README: all listed values are machine-learned estimates of what the stated method would give and should not be cited as calculations or measurements. Some random noise has been added.

In the case of the Zn_i defect sitting between the PdGa$_{5}$ (relaxed from COD 1522867) film and the Si (110) surface (remark: an idealized interface), the interface segregation energy (referenced to the dopant inside the semiconductor, negative if the best interface site attracts it) from surrogate r²SCAN is -2.2 eV.
As for an extra nitrogen atom between lattice sites at the interface of Ge (111) with an overlayer of Cr$_{3}$Ge (remark: an idealized interface), the segregation energy (negative when the best interface site is more stable than a site inside the semiconductor) with surrogate r²SCAN comes out at -2.09 eV.
Q: What is the surrogate r²SCAN segregation energy (final minus initial energy as the dopant leaves the semiconductor interior for the best interface site) for an interface between Zr$_{5}$Ge$_{3}$ (Mn5Si3 type) and Si (100) containing tungsten at an interstitial site (remark: an idealized interface)? A: about -2.6 eV.
With exchange and correlation described by surrogate r²SCAN, the segregation energy (final minus initial energy as the dopant leaves the semiconductor interior for the best interface site) for indium occupying one Si site located at the Si (100)/Cu$_{3}$Se$_{2}$ boundary (remark: an idealized interface) is about -1.5 eV.
Entry for the lithium interstitial at the interface between Mo and Si (100) (remark: an idealized interface): surrogate r²SCAN segregation energy (final minus initial energy as the dopant leaves the semiconductor interior for the best interface site) = -1.0 eV.
According to surrogate r²SCAN, the segregation energy for an interface between ZrMo$_{2}$ and Si (111) containing sulfur substituting for Si (remark: an idealized interface) equals -2.3 eV.
Surrogate r²SCAN minimum segregation energy (interface minus semiconductor interior, at the most favourable site) for one titanium atom in an interstitial position at the buried interface of amorphous In$_{0.9}$P$_{0.1}$O$_{1.6}$-covered Si (100) (remark: an idealized interface; a learned potential made the glass): -1.90 eV.
For an interface between Ca (fcc) and Si (100) containing an interstitial copper atom (remark: an idealized interface), we find the surrogate r²SCAN segregation energy per atom (most stable interface position minus a position inside the semiconductor) to be -1.70 eV.
With the surrogate r²SCAN functional, the dopant segregation energy (best interface site relative to the semiconductor interior, negative if the interface is preferred) for interstitial hydrogen sitting between the Pd (fcc) film and the Ge (100) surface (remark: an idealized interface) works out to -0.9 eV.
